Machine-learning estimates, not calculations

monoclinic HfO2 (P21/c), H_i-Mn_i pair | estimated HSE06 | neutral complex dissociation energy: 2.13 eV